Estimates, from a fitted model

compound | ML-estimated heat of formation [eV/atom]
Mo-Pd compound MoPd$_{3}$: -0.08
GaPd4: -0.44
CsH$_{2}$NO$_{3}$: -0.9
Ba0.16Eu0.84O: -3.1
AlSe (aluminum selenide): -1.0
SmAuSe$_{3}$ (samarium gold selenide): -1.0
Li2CaH4: -0.51
ZnGa (Pm-3m): -0.05
BrOSb: -1.1
K$_{2}$H$_{2}$SeO$_{5}$: -1.4
K$_{2}$BaO$_{2}$ (potassium barium oxide): -1.9
Mn$_{2}$Ag$_{9}$As$_{3}$S$_{13}$: -0.28
Ba$_{2}$NbAs$_{3}$ (barium niobium arsenide): -1.0
Rb$_{18}$Cu$_{3}$SnO$_{13}$ (rubidium copper tin oxide): -1.4
K-Hg compound KHg$_{3}$: -0.26
Cs4MnCl6: -2.1
HfBr2: -1.4
InNiO$_{2}$ (indium nickel oxide): -1.4
CsAgSe (cesium silver selenide): -0.8
RbCrCl$_{4}$ (rubidium chromium chloride): -1.7
CdAsO$_{5}$H$_{3}$: -1.3
Cs$_{4}$CdCl$_{6}$ (cesium cadmium chloride): -2.1
Ni-Co compound Ni$_{5}$Co: -0.03
AgLaO$_{2}$ (silver lanthanum oxide) (P2$_{1}$/c): -2.4